Estimates, from a fitted model

Table. ML-estimated stiffness coefficient C33 [GPa].
Sr₂ZnN₆F (I4/m) 101
P₀.₄₇Ta₀.₅₃BO₄ 238
W5GeB2 451
SnC 244
CdCo 159
LuB2Pd2C 307
SmOF 212
Eu₀.₈Sr₀.₂ 20.3